Surrogate-model predictions for known or invented materials (not first-principles results).

1. Ti6Mo2N [P4/mmm]: ML-r2SCAN single-crystal elastic constant C44 47.3 GPa
2. YIr2In [Fm-3m]: ML-r2SCAN single-crystal elastic constant C44 87.1 GPa
3. NbRh4ZnSi2 [P4/mmm]: ML-r2SCAN single-crystal elastic constant C44 86.3 GPa
4. ZrGe4Ir [F-43m]: ML-r2SCAN single-crystal elastic constant C44 44.2 GPa